Estimates, from a fitted model

ML-estimated bandgap [electron volts]
EuCr3Fe4O12, 1.2
Li0.28Ag0.72GaSe2, 2.0
Al5Se6, 2.6
Ba2CaTe3, 3.2
GaBiH9C3Cl3, 3.5
CuPCdS2, 1.8
Eu4S7, 1.6
LiAl3(FO2)2, 8.9
Ba2Ni0.4Zn0.6TeO6, 3.4
Ge0.83Sn0.17Te, 0.59
ZnV1.98P0.02O6, 2.1
Bi0.53Y0.47VO4, 2.6
ZnGe0.95Sn0.05P2, 2.0
CuAl3P2S2, 2.2
Tb1.97Er0.03SnS5, 1.5
Ca0.06Ba0.94Si2, 1.2
Sr2CoSbO6, 2.1
Gd2ClBrS2, 3.4
KTaFe3Sn3F24, 3.0
As0.4P0.6S, 2.5
Sr2.63Y0.37Ge0.28Sb2.72Se8, 1.2
Ba2Ho0.79Sc0.21TaO6, 4.5
TlPbI2.3F0.7, 2.3
Ba3.88Ca0.12TiRuO8, 1.0
tetragonal Nd0.4Lu0.6VO4 (space group I41/amd, no. 141), 3.6
CaNiI2O5, 2.8
Li1.98Na0.02EuAsS4, 2.0
NaGaS2, 3.6
Zn3(PSe4)2, 2.2
Ba2ScSbS6, 1.8
WSe1.9S0.1, 1.6
Sc2HgSe4, 1.0